Learned estimates of DFT results for possibly hypothetical materials.

formula & space group & functional & real part of the dielectric constant at a wavelength of 633 nm \\
\hline
Ho$_2$Pd$_2$In & P4/mbm & ML-r²SCAN & -3 \\
Ir$_3$Zn$_2$Al & P-3m1 & ML-r²SCAN & 1 \\
ZrTi3C4 & Pm-3m & ML-r²SCAN & 6 \\
Ba$_2$PuSi$_2$Sb$_2$P$_2$ & Pm & ML-r²SCAN+rVV10 & 9 \\
Sc$_3$MgRu & Pmma & ML-r²SCAN & -2 \\
Pd$_2$ScAl$_4$ & R-3m & ML-r²SCAN & -4 \\
Sc2Rh4AlSi3 & P-4m2 & ML-r²SCAN & -1 \\
SrCaSn$_2$Si & I4mm & ML-r²SCAN & 6 \\
Au3AlBi2 & Pm & ML-r²SCAN & -18 \\
Sc30Ni2Ir5Pd3 & I4/mmm & ML-r²SCAN & 0 \\
Nb$_4$Ir$_5$In & P4/mmm & ML-r²SCAN & 12 \\
Sc6RuRh5 & Cmmm & ML-r²SCAN & -6 \\
Gd$_3$Al$_2$CuNi$_{10}$ & P4/mmm & ML-r²SCAN & -6 \\
BaLa$_{16}$Al$_3$Ag$_3$Sn$_4$ & Immm & ML-r²SCAN & -4 \\
ScZr$_4$Ga$_8$ & I4/mmm & ML-r²SCAN & 5 \\
Cu$_4$AuZn$_3$ & Pmma & ML-r²SCAN & -16 \\